Surrogate-model predictions

Compound; Method; Remark; Separation work [J/m²]
cubic ScPd3(100) deposited on trigonal Ta2C(0001); surrogate r2SCAN+rVV10; -; 4.92
hexagonal Ti3AlC2(0001) deposited on monoclinic SnNb2O6(100); surrogate r2SCAN+rVV10; this method failed a lab check: work of separation; 1.77
hexagonal Hf5Si3(10-10) deposited on cubic Ir(100); surrogate r2SCAN+rVV10; -; 6.4
cubic Mo3Ge(100) deposited on orthorhombic SrCO3(101); surrogate r2SCAN+rVV10; this method failed a lab check: work of separation; 1.04
P63/mmc Co(10-10) on Fm-3m LaS(100); surrogate r2SCAN+rVV10; -; 2.42
tetragonal Cu2WS4(001) deposited on tetragonal TmOI(001); surrogate r2SCAN+rVV10; -; 0.25
rhombohedral RbLaO2(0001) deposited on tetragonal Sr2ZnN2(001); surrogate r2SCAN+rVV10; -; 0.21
cubic NbIr3(110) deposited on monoclinic Ti8Se3(001); surrogate r2SCAN+rVV10; -; 4.8